Estimated by a model fitted to DFT

monoclinic As2Te3 (001) with a chalcopyrite AgInTe2 (110) overlayer by surrogate r2SCAN+rVV10 -> work of separation W_sep 0.3 J/m²
P63/mmc Hf(0001) on P-3m1 Hf2N2S(0001) by surrogate r2SCAN+rVV10 (remark: this method failed a lab check: work of separation) -> work of separation W_sep 3.2 J/m²
layered antiperovskite Na4OI2 (001) with a tetragonal Hf2Si (001) overlayer by surrogate r2SCAN+rVV10 (remark: this method failed a lab check: work of separation) -> work of separation W_sep 0.5 J/m²
Cd (0001) bonded to PbF2 (110) (fluorite type) by surrogate r2SCAN+rVV10 (remark: this method failed a lab check: a work of adhesion's change between two substrates) -> work of separation W_sep 0.4 J/m²
tetragonal ZrO2 (100) with a cubic TiRu (100) overlayer by surrogate r2SCAN+rVV10 (remark: this method failed a lab check: work of separation) -> work of separation W_sep 2.3 J/m²
Cmcm ZrSi(111) on P63/mmc GaSe(0001) by surrogate r2SCAN+rVV10 (remark: this method failed a lab check: work of separation) -> work of separation W_sep 0.5 J/m²
cubic TaN (100) with a bcc Cr (111) overlayer by surrogate r2SCAN+rVV10 -> work of separation W_sep 3.3 J/m²
orthorhombic Pd3S (001) with a CsCl-type TmTl (111) overlayer by surrogate r2SCAN+rVV10 -> work of separation W_sep 3.5 J/m²
rhombohedral LaCuO2 (01-12) with a rhombohedral Bi (0001) overlayer by surrogate r2SCAN+rVV10 (remark: this method failed a lab check: work of separation) -> work of separation W_sep 0.4 J/m²
Na (110) bonded to W5Si3 (101) (W5Si3 type) by surrogate r2SCAN+rVV10 (remark: this method has passed no lab check, and failed one on pairs that react) -> work of separation W_sep 1.5 J/m²
cubic InP (110) with an orthorhombic MgB7 (010) overlayer by surrogate r2SCAN+rVV10 -> work of separation W_sep 2.7 J/m²
columbite MgNb2O6 (100) with a rhombohedral CaPtF6 (01-12) overlayer by surrogate r2SCAN+rVV10 -> work of separation W_sep 0.8 J/m²